Machine-learning estimates, not calculations

At the surrogate r2SCAN+rVV10 level, a rhombohedral Cs2O (0001)/trigonal BaMg2P2 (0001) stack shows a work of separation of 0.26 J/m².
At the surrogate r2SCAN+rVV10 level, a cubic LaMg2 (111)/orthorhombic YGe (001) stack shows a work of separation of 1.71 J/m².
According to surrogate r2SCAN+rVV10, a cubic Al (100)/cubic ScRh3 (100) stack has a work of separation of 6.23 J/m².
At the surrogate r2SCAN+rVV10 level, a tetragonal LaOCl (001)/cubic LiF (100) stack shows a work of separation of 0.21 J/m².
At the surrogate r2SCAN+rVV10 level, a tetragonal CoPt (001)/hexagonal ZnO (0001)B stack (remark: this method failed a lab check: work of separation) shows a work of separation of 2.5 J/m².
At the surrogate r2SCAN+rVV10 level, a cubic FeNi3 (110)/orthorhombic ZrO2 (110) stack (remark: this method failed a lab check: work of separation) shows a work of separation of 2.52 J/m².
At the surrogate r2SCAN+rVV10 level, a hexagonal Zn (0001)/tetragonal RbAlF4 (100) stack (remark: this method failed a lab check: work of separation) shows a work of separation of 0.31 J/m².
According to surrogate r2SCAN+rVV10, Fm-3m Au(110) on Cmcm CaAg(010) has a work of separation of 2.7 J/m².
According to surrogate r2SCAN+rVV10, a rhombohedral RbErS2 (0001)/cubic Si (111) stack has a work of separation of 0.42 J/m².
According to surrogate r2SCAN+rVV10, a hexagonal Ru (10-10)/tetragonal Sr2TiO4 (001) stack (remark: this method failed a lab check: work of separation) has a work of separation of 1.34 J/m².
According to surrogate r2SCAN+rVV10, a hexagonal MoP (10-10)/hexagonal Ti2GaC (10-10) stack has a work of separation of 2.21 J/m².
According to surrogate r2SCAN+rVV10, a hexagonal YSi2 (10-10)/tetragonal BaHCl (001) stack (remark: this method failed a lab check: work of separation) has a work of separation of 0.3 J/m².
At the surrogate r2SCAN+rVV10 level, Cmcm CaTi2O4(010) on P-3m1 Ta2C(10-10) shows a work of separation of 4.05 J/m².
According to surrogate r2SCAN+rVV10, a cubic Mg2Ge (111)/rhombohedral KBrO3 (11-20) stack has a work of separation of 0.91 J/m².
At the surrogate r2SCAN+rVV10 level, a cubic HoHg (111)/cubic YB6 (111) stack shows a work of separation of 2.05 J/m².
According to surrogate r2SCAN+rVV10, Fm-3m Th(111) on R-3m Y2C(0001) has a work of separation of 1.88 J/m².
At the surrogate r2SCAN+rVV10 level, Pm-3m NbRh3(111) on P6/mmm TaB2(10-12) shows a work of separation of 4.27 J/m².
According to surrogate r2SCAN+rVV10, the Mg (0001)–MgCO3 (10−14) interface (remark: this method failed a lab check: a work of adhesion's change between two substrates) has a work of separation of 0.37 J/m².
At the surrogate r2SCAN+rVV10 level, a cubic ZrO2 (110)/trigonal Pr2O2S (0001) stack shows a work of separation of 1.6 J/m².
According to surrogate r2SCAN+rVV10, Pm-3n Mo3Si(110) on Pm-3m YbPd(110) has a work of separation of 2.98 J/m².
At the surrogate r2SCAN+rVV10 level, a tetragonal CoPt (100)/rhombohedral InGaZnO4 (11-20) stack (remark: this method failed a lab check: work of separation) shows a work of separation of 1.92 J/m².
At the surrogate r2SCAN+rVV10 level, a cubic Cu (111)/rhombohedral RbErO2 (10-14) stack (remark: this method failed a lab check: work of separation) shows a work of separation of 0.82 J/m².
At the surrogate r2SCAN+rVV10 level, a tetragonal Mo2N (101)/orthorhombic TiB (001) stack shows a work of separation of 5.23 J/m².
At the surrogate r2SCAN+rVV10 level, a tetragonal V8N (110)/orthorhombic BaPdS2 (110) stack (remark: this method failed a lab check: work of separation) shows a work of separation of 2.83 J/m².
According to surrogate r2SCAN+rVV10, a W (110) (Im-3m)/orthorhombic SrSn (001) stack has a work of separation of 2.03 J/m².
According to surrogate r2SCAN+rVV10, an orthorhombic NiB (111)/cubic Pd (100) stack has a work of separation of 4 J/m².
According to surrogate r2SCAN+rVV10, a cubic YPt3 (110)/trigonal HfTe2 (0001) stack has a work of separation of 1.53 J/m².
At the surrogate r2SCAN+rVV10 level, a tetragonal TiGa3 (101)/cubic AlSb (110) stack (remark: this method failed a lab check: work of separation) shows a work of separation of 1.53 J/m².
At the surrogate r2SCAN+rVV10 level, the Ti (0001)–PbO (001) interface (remark: this method failed a lab check: a work of adhesion's change between two substrates) shows a work of separation of 0.89 J/m².
At the surrogate r2SCAN+rVV10 level, I41/a SrMoO4(001) on R-3m NaInSe2(01-12) shows a work of separation of 0.36 J/m².
At the surrogate r2SCAN+rVV10 level, an orthorhombic NiB (110)/tetragonal Cu2ZnGeTe4 (100) stack (remark: this method failed a lab check: work of separation) shows a work of separation of 1.37 J/m².
At the surrogate r2SCAN+rVV10 level, a cubic VN (100)/tetragonal InPS4 (100) stack (remark: this method failed a lab check: work of separation) shows a work of separation of 0.54 J/m².